Estimates from a network trained on simulations

We ran ML-DFT (r2SCAN) on C12H8Cu3N14O6 in P-1 and found that its low-frequency dielectric constant is 4.9.

We ran ML-PBEsol+U on Ir$_{2}$Sn$_{2}$O$_{7}$ in Cc, monoclinic and found that its optical dielectric constant is 9.

We ran ML-DD-r2SCANH with spin-orbit coupling on CdCaSe$_{2}$ in R$\bar{3}$m, rhombohedral and found that its estimated electronic band gap is 2.7 eV.

When the PbZr$_{0.25}$Ti$_{0.75}$O$_{3}$/LaInO$_{3}$ heterojunction, strained to Ba$_{0.5}$Pb$_{0.5}$TiO$_{3}$ (001) is calculated with an ML model of a dielectric-dependent hybrid + SOC (remark: this method failed a lab check), the conduction band lineup (LaInO$_{3}$ measured from PbZr$_{0.25}$Ti$_{0.75}$O$_{3}$) is 1.7 eV.

When TlPrS2 in P31 is calculated with ML-r2SCAN and r2SCAN+rVV10, the optical dielectric constant is 7.1.

We ran ML-DFT (r2SCAN) on K3TlY2O6 in C2/m and found that its low-frequency dielectric constant is 13.

When amorphous 55In$_{2}$O$_{3}$·20.2ZnO·20.2WO$_{3}$·4.7SnO$_{2}$ is calculated with ML-DFT (r2SCAN) (remark: a learned potential made the glass), the zero-frequency dielectric constant is 17.

We ran an ML model of a dielectric-dependent hybrid + SOC on the LaAl$_{0.75}$Sc$_{0.25}$O$_{3}$/SrZr$_{0.5}$Sn$_{0.5}$O$_{3}$ heterojunction, strained to AgNbO$_{3}$ (001) (remark: this method failed a lab check) and found that its conduction band lineup (SrZr$_{0.5}$Sn$_{0.5}$O$_{3}$ measured from LaAl$_{0.75}$Sc$_{0.25}$O$_{3}$) is 0.3 eV.

We ran ML-r2SCAN+rVV10 with HSE06 band edges on CuAu(101) on La-ended La2SiO5(010) (X1 oxyorthosilicate structure) and found that its Schottky barrier to the conduction band is 2.9 eV.

When VCsNa$_{4}$Cl$_{8}$ in Cmmm, orthorhombic is calculated with ML-r2SCAN+U, the effective mass of a hole (m*$_{h}$) is 14 m₀.

When bilayer GeBi2S4 is calculated with ML-r2SCAN+rVV10 (remark: this method failed a lab check), the separation work is 0.28 J/m².

When CuZn(110) on top of Zr-terminated aluminium diboride-type ZrB$_{2}$(0001) is calculated with ML-r2SCAN+rVV10 (remark: this method failed a lab check), the work of interfacial separation per unit area is 3.9 J/m².

When RuB2 on AlGaN2(000-1) is calculated with ML-DFT (r2SCAN), the specific interfacial energy is 1.9 J/m².

We ran ML-hybrid DFT (HSE06) on the In$_{2}$ScPS$_{2}$(001) surface in I$\bar{4}$m2, tetragonal (from the bulk band edges) and found that its ionization potential is 5.1 eV.

When MnY2O4 in I4/mmm, tetragonal is calculated with ML-r2SCAN+U, the electron effective mass m* is 0.5 m₀.

When ZnGaInAs2S in Imm2 is calculated with ML-hybrid DFT (HSE06), the estimated electronic band gap is 1.1 eV.

We ran ML-DFT (r2SCAN) on a HfMo gate electrode on amorphous Al$_{2}$O$_{3}$, with 4.5 O/nm² at the interface (remark: a learned potential made the glass) and found that its unrelaxed interfacial separation energy per unit area is 3.0 J/m².

We ran ML-DFT (r2SCAN) on WHf$_{15}$C$_{16}$ in Im$\bar{3}$m, cubic and found that its plasma frequency ω$_{p}$ is 3.6 eV.

We ran ML-DFT (r2SCAN) on the RhCa$_{2}$F$_{7}$(001) surface in P2$_{1}$/c, monoclinic (from the bulk band edges) and found that its ionization potential is 6.2 eV.

When the K$_{2}$Cu$_{6}$Sb$_{2}$P$_{7}$Au$_{3}$Se$_{24}$(01$\bar{1}$) surface in P$\bar{1}$, triclinic is calculated with an ML model of the study of adsorption in HSE06+D4 (starting from r2SCAN+rVV10's structures), the O adsorption energy (HSE06+D4) is 1.6 eV.

When ZnSnP2 in I-42d is calculated with ML-DFT (r2SCAN), the optical dielectric constant is 11.

We ran ML-hybrid DFT (HSE06) on amorphous Ge27Sb12As5Se20S36 (remark: a learned potential made the glass) and found that its estimated bandgap energy with band tails omitted is 2.2 eV.

We ran ML-DFT (r2SCAN) on the YLiTeSe(21$\bar{3}$1) surface in R3m, rhombohedral (from the bulk band edges) and found that its ionization potential is 5.0 eV.

We ran ML-PBEsol + SOC on AuPt$_{4}$Al$_{7}$ in P3, trigonal and found that its electron-phonon resistivity at 300 K is 14 μΩ cm.